Estimated by a model fitted to DFT

{"formula": "Fdd2 Y3Ge5(011) on R-3m Ba3As2O8(01-15)", "xc": "ML-predicted r2SCAN+rVV10", "remark": "this method failed a lab check: work of separation", "W_sep [J m-2]": 1.05}
{"formula": "YCuS2(100)/Cs2HgO2(101) interface", "xc": "ML-predicted r2SCAN+rVV10", "W_sep [J m-2]": 0.3}
{"formula": "KMgF3(100)/CaF2(110) interface", "xc": "ML-predicted r2SCAN+rVV10", "W_sep [J m-2]": 0.84}
{"formula": "Cr3Si(110)/Sn(100) interface", "xc": "ML-predicted r2SCAN+rVV10", "W_sep [J m-2]": 3.28}
{"formula": "Fm-3m Pt(100) on Pm-3m Ti3AlN(110)", "xc": "ML-predicted r2SCAN+rVV10", "W_sep [J m-2]": 6.82}
{"formula": "KSnAs(10-10)/Ba2ZrO4(001) interface", "xc": "ML-predicted r2SCAN+rVV10", "W_sep [J m-2]": 0.71}
{"formula": "CaMoO4(101)/CaUO4(01-12) interface", "xc": "ML-predicted r2SCAN+rVV10", "W_sep [J m-2]": 0.7}
{"formula": "interface between Tl(0001) and SnO2(110)", "xc": "ML-predicted r2SCAN+rVV10", "remark": "this method failed a lab check: a work of adhesion's change between two substrates", "W_sep [J m-2]": 1.07}
{"formula": "NbAu2(11-20)/GaGeTe(0001) interface", "xc": "ML-predicted r2SCAN+rVV10", "remark": "this method failed a lab check: work of separation", "W_sep [J m-2]": 0.97}
{"formula": "AuSn4(010)/PtCoO2(11-20) interface", "xc": "ML-predicted r2SCAN+rVV10", "W_sep [J m-2]": 1.91}
{"formula": "TiIr3(110)/BaAu2P4(001) interface", "xc": "ML-predicted r2SCAN+rVV10", "remark": "this method failed a lab check: work of separation", "W_sep [J m-2]": 3.53}
{"formula": "interface between Cr(110) and ZrSi(111)", "xc": "ML-predicted r2SCAN+rVV10", "remark": "this method has passed no lab check, and failed one on pairs that react", "W_sep [J m-2]": 3.43}